Surrogate-model predictions for materials that may not exist:

At the ML-r2SCAN+rVV10 level, R-3 ZnPdF6(0001) on Cmcm BaZnOS(001) (remark: this method failed a lab check) shows a work per unit area to separate the interface into two free surfaces of 1.58 J/m^2.
At the ML model of a learned potential level, amorphous Sc57Sr30Si13 oxide shows a mass density of 3.87 g/cm3.